| formula | space group | system | theory | result |
|---|---|---|---|---|
| PtSnS4 | R3m | - | ML-r2SCAN+rVV10 | zone-center wavenumber νLO of the highest longitudinal mode 350 cm-1 |
| LaY2Pt2 | P4/mbm | neutral lanthanum vacancy | ML-r²SCAN | change in total cell magnetization due to one vacancy -0.001 μB |